# Learned estimates of DFT results for known or invented materials (not first-principles results)

When Ti<sub>3</sub>Zn<sub>4</sub>Si<sub>3</sub>Te<sub>16</sub> (No. 1) is calculated with ML-r²SCAN, the clamped-ion permittivity ε<sub>∞</sub> computed with the r2SCAN functional is 11.6.
When Zn<sub>15</sub>SrSeS<sub>15</sub> (No. 31) is calculated with ML-HSE, the ε<sub>∞</sub> is 5.13.
When Ni<sub>4</sub>SrO<sub>8</sub> (No. 166) is calculated with ML-HSE, the ε<sub>∞</sub> is 5.62.
When MgSnTeO6 (P-31c) is calculated with ML-HSE, the ε<sub>∞</sub> is 3.46.
We ran ML-HSE on C<sub>11</sub>H<sub>11</sub>CuNO<sub>7</sub> (No. 2) and found that its ε<sub>∞</sub> is 2.84.
We ran ML-HSE on ZrBiSbO<sub>6</sub> (No. 156) and found that its ε<sub>∞</sub> is 4.53.
When SrBi<sub>6</sub>O<sub>20</sub>P<sub>4</sub> (No. 2) is calculated with ML-r²SCAN, the ε<sub>∞</sub> is 4.22.
When GaAlNaKO<sub>4</sub> (No. 36) is calculated with ML-HSE, the ε<sub>∞</sub> is 2.63.